Estimated by a model fitted to DFT

bcc Nb(110) covered by hexagonal BaAg$_{5}$(11$\bar{2}$1) | ML-estimated r2SCAN+rVV10 | work of separation: 2.34 J/m²
tetragonal AgYTe$_{2}$(100) covered by hexagonal YCu$_{5}$(10$\bar{1}$0) | ML-estimated r2SCAN+rVV10 (remark: this method failed a lab check: work of separation) | work of separation: 1.55 J/m²
L12 VIr$_{3}$(110) covered by orthorhombic CoGe$_{2}$(201) | ML-estimated r2SCAN+rVV10 | work of separation: 4.26 J/m²
P4/nmm SrTiN2(001) on Pnma Ca2Si(001) | ML-estimated r2SCAN+rVV10 | work of separation: 0.94 J/m²